Learned estimates of DFT results for real and hypothetical materials (not first-principles results)

ML-r2SCAN meta-GGA predicts that rhombohedral BaP12Si7 (R-3) has an integrated IR intensity (strongest peak) of 1304 km/mol.